Compound & Theory & Remark & Schottky barrier to the conduction band [eV] \\
\hline
YMg(110)/CaS(100) contact & ML-r2SCAN+rVV10 with HSE06 band edges & this method failed a lab check & 0.27 \\